Estimates for ideal, clean interfaces

We ran ML-estimated r²SCAN+rVV10 on AgMg(110) on ZrO2-ended BaZrO3(001) (cubic perovskite structure) (remark: this method failed a lab check: a work of adhesion's change between two substrates) and found that its W_sep is 0.9 J/m^2.

We ran ML-estimated r²SCAN+rVV10 on a LiI(110) (Fm3̄m)/Ge₃N₄(101̄0) (P31c) junction and found that its W_sep is 1.1 J/m^2.

When a CrN(100) (Fm3̄m)/BaZrO₃(100) (Pm3̄m) junction is calculated with ML-estimated r²SCAN+rVV10, the W_sep is 2.6 J/m^2.

We ran ML-estimated r²SCAN+rVV10 on a Ni₃Si(111) (Pm3̄m)/Fe₂O₃(0001) (R3̄c) junction (remark: this method failed a lab check: work of separation) and found that its W_sep is 1.9 J/m^2.

When a GeTe(100) (Fm3̄m)/LaAlO₃(112̄0) (R3̄c) junction is calculated with ML-estimated r²SCAN+rVV10, the W_sep is 0.6 J/m^2.

When a SrPd₂(100) (Fd3̄m)/PdGa(100) (P2₁3) junction is calculated with ML-estimated r²SCAN+rVV10, the W_sep is 2.4 J/m^2.

We ran ML-estimated r²SCAN+rVV10 on a TiAl₃(112) (I4/mmm)/Si(110) (Fd3̄m) junction (remark: this method failed a lab check: work of separation) and found that its W_sep is 2.6 J/m^2.

When a BaTe(100) (Fm3̄m)/Ba₂ZnSb₂(010) (Ibam) junction is calculated with ML-estimated r²SCAN+rVV10, the W_sep is 0.7 J/m^2.

We ran ML-estimated r²SCAN+rVV10 on Fm-3m ScB12(111) on P4/mmm CuAu(110) and found that its W_sep is 3.4 J/m^2.

When an AgGaSe₂(110) (I4̄2d)/TaBO₄(110) (I4₁/amd) junction is calculated with ML-estimated r²SCAN+rVV10, the W_sep is 0.5 J/m^2.

When a Bi₂OS₂(001) (P4/nmm)/CdSe(100) (F4̄3m) junction is calculated with ML-estimated r²SCAN+rVV10, the W_sep is 0.3 J/m^2.

We ran ML-estimated r²SCAN+rVV10 on Tl(0001) bonded to Li-terminated LiAlO₂(101) (remark: this method failed a lab check: a work of adhesion's change between two substrates) and found that its W_sep is 0.4 J/m^2.

When I4/mcm TiSb2(110) on I4/mmm Pt2Si(100) is calculated with ML-estimated r²SCAN+rVV10, the W_sep is 2.3 J/m^2.

When Ba(110) bonded to N-terminated tungsten carbide-structured TaN(101̄2) is calculated with ML-estimated r²SCAN+rVV10 (remark: this method has passed no lab check, and failed one on pairs that react), the W_sep is 2.2 J/m^2.

When a LaSe(100) (Fm3̄m)/TiAl₃(001) (I4/mmm) junction is calculated with ML-estimated r²SCAN+rVV10, the W_sep is 1.6 J/m^2.

When a Hf(101̄0) (P6₃/mmc)/SnSe₂(0001) (P3̄m1) junction is calculated with ML-estimated r²SCAN+rVV10 (remark: this method failed a lab check: work of separation), the W_sep is 3.6 J/m^2.

We ran ML-estimated r²SCAN+rVV10 on Imm2 Cu2GeTe3(121) on P63/m Nb3Te4(10-10) and found that its W_sep is 0.9 J/m^2.

When Pnnm CuSe2(010) on Pmc21 AlGaN2(100) [wurtzite (11-20)] is calculated with ML-estimated r²SCAN+rVV10 (remark: this method failed a lab check: work of separation), the W_sep is 0.6 J/m^2.

When I4/mmm MoSi2(101) on Pnma BaH2(100) is calculated with ML-estimated r²SCAN+rVV10 (remark: this method failed a lab check: work of separation), the W_sep is 1.5 J/m^2.

When I4/mcm Zr2Ni(110) on Pm-3m Fe4N(111) is calculated with ML-estimated r²SCAN+rVV10, the W_sep is 4.7 J/m^2.

We ran ML-estimated r²SCAN+rVV10 on Pm-3m NbIr3(111) on P63/mmc Ti2AlC(0001) and found that its W_sep is 5.6 J/m^2.

When I4/mmm Hf3Te2(001) on Fm-3m Co(111) is calculated with ML-estimated r²SCAN+rVV10, the W_sep is 1 J/m^2.

We ran ML-estimated r²SCAN+rVV10 on a Ba₃SnO(110) (Pm3̄m)/Pd₁₆S₇(110) (I4̄3m) junction and found that its W_sep is 1.8 J/m^2.

We ran ML-estimated r²SCAN+rVV10 on a BaPd(010) (Cmcm)/ZnSe₂(100) (Pa3̄) junction (remark: this method failed a lab check: work of separation) and found that its W_sep is 2.9 J/m^2.